At the ML-r2SCAN level, CaAlNbO5 in P21/c (remark: without LO-TO splitting) shows a top optical phonon of 931 cm-1.
At the ML-r2SCAN level, RuNb₃S₆ (ruthenium niobium sulfide) in P6₃22, no. 182 (remark: without LO-TO splitting) shows a top optical phonon of 417 cm-1.
According to ML-r2SCAN+rVV10, C₁₆H₁₂FeN₈ in P1̄, no. 2 (remark: without LO-TO splitting) has a top optical phonon of 3318 cm-1.
At the ML-r2SCAN+rVV10 level, Tl2SiNp2S6 in P-3 (remark: without LO-TO splitting) shows a top optical phonon of 464 cm-1.